Estimates, from a fitted model

Columns: ML-estimated enthalpy of formation ΔH_f [eV/atom]; ML-estimated melting temperature T_m [K]; ML-estimated bulk modulus [gigapascals]
CsMgH$_3$ is -0.35, 797, 20.4
Sr$_3$Te$_8$V$_2$ is -1.01, 1186, 31.4
NaDyPd3O7 is -1.45, 1500, 148
CoSO$_2$ is -1.19, 1062, 75
Ir0.37Cu0.63O2 is -0.63, 1030, 123
AlHCl2 is -1.28, 439, 14.8
Mn2Si is -0.33, 1528, 153
cubic K$_2$NaLuCl$_6$ (Fm$\bar{3}$m, cubic) is -2.42, 1007, 21.4
TlICl$_2$ is -0.68, 428, 13.8
TeIF$_3$ is -1.58, 482, 16.3
Ba5Ca is -0.03, 917, 9.9
Cl$_4$O is -0.17, 195, 7.2
Be3As2 is -0.28, 1766, 83
orthorhombic FeIn (Pnma, orthorhombic) is 0.02, 1197, 86
NaBCl$_4$ is -1.49, 394, 11.1
iron(III) sulfide is -0.54, 1193, 62